# Properties predicted by machine learning for materials that may not exist (not first-principles results)

When Bi₃YS₆ (space group I4₁/acd, tetragonal) is calculated with ML-r2SCAN+rVV10, the estimated band-gap energy is 1.44 eV. When a (112̄0)-oriented Al₄HgAs₄Se surface (space group R3m, rhombohedral) is calculated with ML-r2SCAN+rVV10, the ionization energy is 5.60 eV. When a film of FeZn on a-SiO₂ is calculated with ML-r2SCAN (remark: a learned potential made the glass), the unrelaxed work of separation is 0.30 J/m2. When the Ga impurity in Ag at T = 850 K is calculated with ML-r2SCAN, the GB segregation free energy is -0.19 eV. We ran ML-r2SCAN on In₂Ba₃N₄ (space group Pnna, orthorhombic) (at 300 K) and found that its k_L (no isotope scattering) is 1.33 W/(m·K). We ran ML-r2SCAN+rVV10 on Cd₂Sr₅KSb₄P (space group Pnma, orthorhombic) (at 300 K) and found that its k_L (no isotope scattering) is 1.18 W/(m·K). We ran ML-r2SCAN on Cu and Hf on each other's sites in Hf₄Cu₃CaO₁₂ (space group Im3̄, cubic) (charge: 0) and found that its energy required to interchange two atoms on nearby lattice sites is 1.96 eV. We ran ML-r2SCAN on AlCu8Ge4P17 (space group I41/a) and found that its optical dielectric constant calculated with r2SCAN is 14.8. We ran ML-r2SCAN on YRbGeS₄ (space group P2₁, monoclinic) and found that its optical dielectric constant calculated with r2SCAN is 4.38. We ran ML-r2SCAN on HfOTe (space group P4/nmm, tetragonal) and found that its formation energy per atom is -2.37 eV/atom. We ran ML-r2SCAN on TiNbBC (space group Cmcm, orthorhombic) and found that its elastic shear modulus is 188 GPa. When amorphous tantalum-copper-nickel-zirconium (62 at.% Ta, 19 at.% Cu, 14 at.% Ni and 5 at.% Zr) is calculated with ML-r2SCAN (remark: a learned potential made the glass), the energy of formation from the elements is 0.10 eV/atom. When neutral v_{Ag} in AgSr₂AsS (space group P6₃/mmc, hexagonal) (Ag-rich) is calculated with ML-r2SCAN+rVV10, the formation enthalpy is 0.22 eV. When V(110) on Ta2O5(100) (B-type pentoxide structure) is calculated with ML-r2SCAN+rVV10 with HSE06 band edges, the electron barrier height is 0.82 eV. When a (110)-oriented Ir₈Ga₃Al₂Mg₃ surface (space group Im3̄m, cubic) is calculated with ML-r2SCAN, the vacuum work function is 4.71 eV. When the (010) surface of CoAl9 (space group Cmc21) is calculated with ML-r2SCAN, the adsorption energy of OH calculated with the r²SCAN functional is -1.47 eV. We ran ML-HSE06 with spin–orbit coupling on In0.4375Ga0.5625P/GaAs0.125P0.875 on GaAs(110) (remark: this method failed a lab check) and found that its ΔE_c (GaAs₀.₁₂₅P₀.₈₇₅ relative to In₀.₄₃₇₅Ga₀.₅₆₂₅P) is -0.04 eV. When MoPt on amorphous HfSiO4 is calculated with ML-r2SCAN (remark: a learned potential made the glass), the unrelaxed work of separation is 1.34 J/m2. We ran ML-HSE06 on non-crystalline arsenic-antimony-tellurium (33 at.% As, 20 at.% Sb and 47 at.% Te) (remark: a learned potential made the glass) and found that its estimated gap without tail states is 1.27 eV. We ran ML-r2SCAN+rVV10 on P63/mmc Lu(0001) on C2/m AlNbO4(001) (remark: this method failed a lab check) and found that its W_sep is 2.27 J/m2. When cubic TiC(100)/orthorhombic AlGaN₂(100) [wurtzite (11-20)] is calculated with ML-r2SCAN+rVV10 with HSE06 band edges (remark: this method failed a lab check), the electron barrier height is 2.04 eV. When amorphous Al65Si35 oxynitride with 16% N is calculated with ML-r2SCAN+rVV10 (remark: a learned potential made the glass), the gravimetric density is 2.93 g/cm^3. When MoFr₂Br₂N₄ (space group I4/mmm, tetragonal) is calculated with ML-HSE06, the estimated band-gap energy is 1.71 eV. When TiRh3 on Si(110), with segregated P is calculated with ML-r2SCAN, the interface energy is -1.11 J/m2. We ran an ML model of an optimally tuned hybrid with spin-orbit coupling on Mg₅Se₄S (space group I4̄, tetragonal) and found that its estimated band-gap energy is 4.76 eV. When the (10-12) surface of TeZrB4 (space group P6/mmm) is calculated with ML-r2SCAN, the vacuum work function is 4.20 eV. When the Mo₂N/CdSe(0001̄) contact is calculated with ML-r2SCAN, the interface energy is 0.91 J/m2. We ran ML-r2SCAN on Y₂AgKF₈ (space group P2₁/m, monoclinic) and found that its formation energy per atom is -3.65 eV/atom. When Gd₆SiNi₃Ge₂O₁₈ (space group P2₁/c, monoclinic) is calculated with ML-r2SCAN+U, the elastic shear modulus is 75 GPa. When Fddd Sc2S3(001) on P-3m1 TiS2(0001) is calculated with ML-r2SCAN+rVV10 with HSE06 band edges, the ΔE_v (Sc₂S₃ relative to TiS₂) is 0.02 eV. We ran ML-BEEF-vdW on Sr3SbAs2Ir6 (space group Fm-3m) and found that its estimated band-gap energy is 0.00 eV. We ran ML-r2SCAN+rVV10 on Cu₃PtP₄O₁₄ (space group P1̄, triclinic) and found that its K_0 is 78 GPa.